# ML estimates for materials that may not exist

## film of MgAu on BAs (001)
ML-r2SCAN with HSE06 band edges results
remark: this method failed a lab check
Φ_Bn: 1.38 eV

## Ca5AgO6 (110) surface (No. 12)
ML-DFT (r2SCAN) results
ionization energy: 3.70 eV

## amorphous TaMgBOxNy (Ta:Mg:B = 60:33:7, O:N = 85:15)
ML-r2SCAN with HSE06's shift results
remark: a learned potential made the glass; this method failed a lab check
estimated Tauc band gap: 4.07 eV

## Mg2Ag4Au5 (C2/m)
ML-DFT (r2SCAN) results
ħω_p: 6.72 eV